# Approximate values from a learned model for known or invented materials (not first-principles results)

When monoclinic Ga2BVO6 in C2/c, no. 15 is calculated with ML-r2SCAN+U and HSE06, the ε(0) is 9.5.
When RbI in Fm-3m is calculated with ML-r2SCAN and r2SCAN+rVV10, the ε(0) is 4.67.
We ran ML-r²SCAN on tetragonal YOF in P4/nmm, no. 129 and found that its ε(0) is 14.6.
We ran ML-r²SCAN on orthorhombic BaCdS2 in Pnma, no. 62 and found that its ε(0) is 17.5.
When tetragonal Li4Y3BiF16 in P-4, no. 81 is calculated with ML-r²SCAN, the ε(0) is 10.6.
We ran ML-r²SCAN on orthorhombic NaCdPO4 in Pnma, no. 62 and found that its ε(0) is 7.2.
We ran ML-r2SCAN+rVV10 on monoclinic RbCaPS4 in P21/m, no. 11 and found that its ε(0) is 8.0.
When triclinic BaB2S4 in P1, no. 1 is calculated with ML-r2SCAN and r2SCAN+rVV10, the ε(0) is 8.8.
We ran ML-r2SCAN and r2SCAN+rVV10 on trigonal Sr3SeS2 in P-3m1, no. 164 and found that its ε(0) is 10.2.
We ran ML-r²SCAN on orthorhombic NaAl5Ti2O12 in Pbam, no. 55 and found that its ε(0) is 17.7.
We ran ML-r2SCAN+U and HSE06 on CoVP2O7 in P21 and found that its ε(0) is 7.2.
We ran ML-r2SCAN+U, with HSE06's ε∞ on Li5Fe3Sb2O10 in P1 and found that its ε(0) is 19.4.
When Lu2Ti2O7 in C2/m is calculated with ML-r2SCAN0, the ε(0) is 12.3.
When monoclinic Sr5Si2N6 in C2/c, no. 15 is calculated with ML-r²SCAN, the ε(0) is 19.6.
We ran ML-r²SCAN on K3AsO4 in Pmn21 and found that its ε(0) is 6.23.
We ran ML-r2SCAN+U and HSE06 on monoclinic CoP2Br7 in P21, no. 4 and found that its ε(0) is 5.53.